## glassy Al0.63La0.37O1.5
ML-r²SCAN results
remark: a learned potential made the glass
estimated electronic gap counting tail states: 4.11 eV

## amorphous Al55Sb45 oxynitride with 23% N
ML-r²SCAN results
remark: a learned potential made the glass
estimated electronic gap counting tail states: 2.36 eV

## amorphous Se31As69
ML-HSE results
remark: a learned potential made the glass
estimated band gap (tail states excluded): 1.89 eV

## glassy Ti0.53Si0.27Y0.2O1.9
ML-r²SCAN results
remark: a learned potential made the glass
estimated electronic gap counting tail states: 3.11 eV

## amorphous La52Sb31Y9Ti8 oxide
ML-HSE results
remark: a learned potential made the glass
estimated electronic gap counting tail states: 4.55 eV

## glassy Al0.51Si0.37Ti0.12O1.75
ML-HSE results
remark: a learned potential made the glass
estimated electronic gap counting tail states: 4.49 eV

## amorphous Si65La30Sr5 oxide
ML-HSE results
remark: a learned potential made the glass
estimated electronic gap counting tail states: 5.78 eV

## glassy As0.89Sb0.11
ML-r2SCAN+D3 results
remark: a learned potential made the glass
estimated band gap (tail states excluded): 1.28 eV

## glassy silicon aluminum oxynitride (Al/(Si+Al) = 0.09, N/(N+O) = 0.07)
ML-HSE results
remark: a learned potential made the glass
estimated electronic gap counting tail states: 5.51 eV

## amorphous As57Al36Y7 oxynitride with 30% N
ML-HSE results
remark: a learned potential made the glass
estimated electronic gap counting tail states: 3.67 eV

## amorphous As82Mg18 oxynitride with 13% N
ML-HSE results
remark: a learned potential made the glass
estimated electronic gap counting tail states: 3.75 eV

## glassy La0.72Si0.28O1.64
ML-r²SCAN results
remark: a learned potential made the glass
estimated electronic gap counting tail states: 4.22 eV

## glassy silicon titanium oxynitride (Ti/(Si+Ti) = 0.18, N/(N+O) = 0.07)
ML-r²SCAN results
remark: a learned potential made the glass
estimated electronic gap counting tail states: 2.71 eV

## amorphous As74Ta26 oxide
ML-r²SCAN results
remark: a learned potential made the glass
estimated electronic gap counting tail states: 3.39 eV

## glassy Se0.69Te0.17Ga0.14
ML-HSE results
remark: a learned potential made the glass
estimated band gap (tail states excluded): 1.57 eV

## amorphous As26Sb15S59
ML-HSE results
remark: a learned potential made the glass
estimated band gap (tail states excluded): 2.48 eV